Machine-learning estimates, not calculations

| compound | symmetry | system | functional | remark | result |
|---|---|---|---|---|---|
| cubic Sc2O3 | Ia-3 | vacancy of Sc next to interstitial Cu | ML-estimated HSE06 hybrid DFT | shallow levels aren't counted | E(2-/1-) - E_VBM 3.43 eV |
| sapphire (Al2O3) | - | Li–Zr complex (Li_{i}–Zr_{Al}) | ML-HSE06 hybrid DFT | shallow levels aren't counted | E(1-/0) - E_VBM 7.26 eV |
| rutile SnO2 | - | Si–Sc complex (Si_{Sn}–Sc_{Sn}) | ML-HSE06 hybrid DFT | shallow levels aren't counted | E(1+/2+) - E_VBM 0.15 eV |
| cubic In2O3 | - | W–Se complex (W_{In}–Se_{O}) | ML-predicted HSE06 hybrid DFT | shallow levels aren't counted | E(2+/3+) - E_VBM 2.54 eV |
| wurtzite AlN | P63mc | Mo on Al's site next to interstitial Na | ML-HSE06 hybrid DFT | shallow levels aren't counted | E(1+/2+) - E_VBM 2.68 eV |
| m-HfO2 | - | N–La complex (N_{i}–La_{Hf}) | ML-estimated HSE06 hybrid DFT | shallow levels aren't counted | E(2+/3+) - E_VBM 0.31 eV |
| C | Fd-3m | P on C's site next to interstitial Fe | surrogate HSE06 hybrid DFT | shallow levels aren't counted | E(1-/0) - E_VBM 4.21 eV |
| monoclinic Ga2O3 | - | Mo–As complex (Mo_{Ga}–As_{Ga}) | surrogate HSE06 hybrid DFT | shallow levels aren't counted | E(2+/3+) - E_VBM 2.45 eV |
| HfZrO4 | Pc, monoclinic | Ge–As complex (Ge_{Hf}–As_{O}), modeled as an ordered alloy | estimated HSE06 hybrid DFT | shallow levels aren't counted | E(1+/3+) - E_VBM 2.39 eV |
| hafnon (HfSiO4) | - | Co–B complex (Co_{i}–B_{Hf}) | estimated HSE06 hybrid DFT | shallow levels aren't counted | E(1-/0) - E_VBM 5.44 eV |
| alpha-quartz SiO2 | - | Y–Mg complex (Y_{Si}–Mg_{Si}) | ML-HSE06 hybrid DFT | shallow levels aren't counted | E(0/1+) - E_VBM 0.94 eV |
| wurtzite ZnO | P63mc | Mg on Zn's site next to Mn on Zn's site | ML-HSE06 hybrid DFT | shallow levels aren't counted | E(1+/2+) - E_VBM 0.19 eV |
| 2H-MoS2 | - | Zr–La complex (Zr_{Mo}–La_{Mo}) | ML-HSE06 hybrid DFT | shallow levels aren't counted | E(3-/2-) - E_VBM 1.25 eV |
| InGaZnO4 | P2/m, monoclinic | Na–Na complex (Na_{In}–Na_{Ga}), modeled as an ordered alloy | ML-HSE06 hybrid DFT | shallow levels aren't counted | E(0/1+) - E_VBM 0.1 eV |
| 2H-WSe2 | P63/mmc | Li on W's site next to Mg on W's site | ML-estimated HSE06 hybrid DFT | shallow levels aren't counted | E(3-/2-) - E_VBM 1.3 eV |
| sinoite (Si2N2O) | - | Na–F complex (Na_{i}–F_{O}) | ML-estimated HSE06 hybrid DFT | shallow levels aren't counted | E(0/2+) - E_VBM 2.74 eV |
| 4H-SiC | - | defect pair of a vanadium-for-Si substitution and a Ga-for-Si substitution | estimated HSE06 hybrid DFT | shallow levels aren't counted | E(2-/1-) - E_VBM 2.56 eV |
| wurtzite BeO | P63mc | B on Be's site next to Lu on Be's site | ML-HSE06 hybrid DFT | shallow levels aren't counted | E(3-/2-) - E_VBM 8.27 eV |
| β-Si3N4 | P63/m | Hf on Si's site next to a vacancy of N | ML-HSE06 hybrid DFT | shallow levels aren't counted | E(1+/3+) - E_VBM 0.44 eV |
| cubic CeO2 | - | F–I complex (F_{i}–I_{O}) | ML-predicted HSE06 hybrid DFT | shallow levels aren't counted | E(2-/0) - E_VBM 3.32 eV |
| CaF2 | Fm-3m | As on F's site next to Y on Ca's site | ML-predicted HSE06 hybrid DFT | shallow levels aren't counted | E(1-/0) - E_VBM 5.28 eV |
| diamond cubic Si | - | Mn–Sb complex (Mn_{i}–Sb_{Si}) | ML-estimated HSE06 hybrid DFT | shallow levels aren't counted | E(0/1+) - E_VBM 1.01 eV |
| zinc-blende GaP | F-43m, cubic | vacancy–Se complex (V_{Ga}–Se_{P}) | ML-predicted HSE06 hybrid DFT | shallow levels aren't counted | E(2-/1-) - E_VBM 0.78 eV |
| alpha-SnO | P4/nmm, tetragonal | Be–Nb complex (Be_{i}–Nb_{Sn}) | estimated HSE06 hybrid DFT | shallow levels aren't counted | E(1+/3+) - E_VBM 0.57 eV |
| c-BN | - | substitutional hafnium impurity at the boron site next to a substitutional zinc impurity at the boron site | surrogate HSE06 hybrid DFT | shallow levels aren't counted | E(1-/0) - E_VBM 5.5 eV |
| cubic BAs | F-43m | Se on As's site next to interstitial Ni | surrogate HSE06 hybrid DFT | shallow levels aren't counted | E(1-/1+) - E_VBM 1.67 eV |
| zinc-blende SiGe | F-43m, cubic | Pt–P complex (Pt_{Ge}–P_{Ge}), modeled as an ordered alloy | ML-estimated HSE06 hybrid DFT | shallow levels aren't counted | E(0/1+) - E_VBM 0.41 eV |
| zinc-blende ZnSe | - | Zr–Ti complex (Zr_{Zn}–Ti_{Zn}) | ML-predicted HSE06 hybrid DFT | shallow levels aren't counted | E(1+/2+) - E_VBM 1.86 eV |
| ZnTe | F-43m | Ga on Zn's site next to Ti on Zn's site | ML-HSE06 hybrid DFT | shallow levels aren't counted | E(0/1+) - E_VBM 1.91 eV |
| zinc-blende GaAs | - | Be–Ta complex (Be_{i}–Ta_{Ga}) | ML-estimated HSE06 hybrid DFT | shallow levels aren't counted | E(0/2+) - E_VBM 1 eV |
| alpha-GaN | - | Be–Sn complex (Be_{i}–Sn_{Ga}) | ML-predicted HSE06 hybrid DFT | shallow levels aren't counted | E(1+/3+) - E_VBM 2.64 eV |
| zinc-blende ZnS | F-43m, cubic | vacancy–Mn complex (V_{Zn}–Mn_{Zn}) | surrogate HSE06 hybrid DFT | shallow levels aren't counted | E(1-/0) - E_VBM 0.66 eV |